These calculated values have been blurred a little, so none is exact

With approximate HSE06, we obtain for Pt on Si's site next to interstitial Na in diamond cubic Si (Fd-3m) an association energy (> 0 is attractive) for Pt_Si^{-} + Na_i^{+} + e⁻ -> (Pt_Si-Na_i)^{-} of 1.16 eV.
Calculations on Mg on Hf's site next to Sr on Hf's site in monoclinic HfO2 (P21/c) with approximate HSE06 (remark: the host may rearrange around Mg_Hf–Sr_Hf(+1); a lower state of Mg_Hf–Sr_Hf(+1) may be missing; the host may rearrange around Mg_Hf(+2); the host may rearrange around Sr_Hf(+2)) yield an association energy (> 0 is attractive) for Fermi level at the host's own trapped hole's level of 0.69 eV.
With approximate HSE06, we obtain for Si on C's site next to Si on C's site in 4H-SiC (P63mc) an association energy (> 0 is attractive) for Si_C^{+} + Si_C^{+} -> (Si_C-Si_C)^{2+} of 2.01 eV.